* non-crystalline As26Sb10Se64 (at.%): ML-r2SCAN+rVV10 (remark: a learned potential made the glass) Young's modulus E 15.6 GPa
* GaAs(110) covered by Gd3Si5: ML-r²SCAN energy per unit interface area -0.19 J/m2
* monoclinic GaB2As3 (Cc, monoclinic): ML-r²SCAN formation energy -0.12 eV per atom
* orthorhombic NaScS2O8 (Pna21, orthorhombic), W-for-Sc substitution (W_Sc): ML-HSE (remark: further charges may be stable) transition level ε(1+/0) measured from the VBM 3.62 eV
* hexagonal Pd2Bi2AsSb (P-6m2, hexagonal): ML-r²SCAN predicted band gap 0.00 eV
* non-crystalline (SnO2)0.78(P2O5)0.116(In2O3)0.104: ML-r2SCAN+rVV10 (remark: a learned potential made the glass) density 5.79 g cm⁻³
* rhombohedral BaGe6C2 (01-12) (R-3m, rhombohedral): an ML model of the study of adsorption in HSE06 (starting from r2SCAN+rVV10's structures) adsorption energy E_ads of O at the HSE06 level -0.20 eV
* ZrSi2(001) [Cmcm] deposited on ZrO2(100) [P42/nmc], coincidence cell 4: ML-r2SCAN+rVV10 with HSE06 band edges (remark: this method failed a lab check) Φ_Bn 1.36 eV
* monoclinic LaN3O9 (P21/c, monoclinic), at 300 kelvin: ML-r2SCAN+rVV10 phonon thermal conductivity of the isotopically pure crystal 0.93 W m-1 K-1
* hexagonal AlTb2 (10-12) (P63/mmc, hexagonal): ML-RPBE RPBE adsorption energy of OOH 1.33 eV
* cubic Nb3Hf2Li2O4 (Fm-3m, cubic): ML-r2SCAN+U intraband plasma frequency 3.46 eV
* hexagonal InBeLa3S7 (11-20) (P63, hexagonal), from the bulk band edges: ML-HSE IP 4.91 eV
* monoclinic C4H5N3S (Pc, monoclinic): ML-r2SCAN+rVV10 electron band mass 4.5 m0
* interface between Pb(001) and PtCoO2(11−20): ML-r2SCAN+rVV10 (remark: this method failed a lab check) interfacial cleavage energy 1.54 J/m2
* MnGeO3 (P21/c): ML-r2SCAN+U and HSE06 high-frequency relative permittivity 3.50
* BaPtHg (P213), (201) surface: ML-r2SCAN+rVV10 surface energy γ 0.76 J/m2